## ordered Cd$_{0.5}$Hg$_{0.5}$In$_{4}$As$_{4}$O(11$\bar{2}$3) (R3m, #160)
ML-r2SCAN+rVV10 results
surface formation energy: 0.70 J m⁻²

## Tm$_{3}$AlC(110) (Pm$\bar{3}$m, #221)
ML-r²SCAN results
surface formation energy: 1.54 J m⁻²

## VB$_{4}$(010) (Pnma, #62)
ML-r²SCAN results
surface formation energy: 3.14 J m⁻²

## V4C2SbS (P-6m2), (0001) surface
ML-r2SCAN+rVV10 results
surface formation energy: 1.07 J m⁻²